Estimated by a model fitted to DFT

With surrogate r2SCAN+rVV10, we obtain for Ca₃PN (100) [Pm-3m] covered by PbTe (100) [Fm-3m] an ideal work of separation (W_sep) of 1.08 J/m².

Calculations on R-3m PdCoO2(01-15) on Fm-3m Al(100) with surrogate r2SCAN+rVV10 yield an ideal work of separation (W_sep) of 3.83 J/m².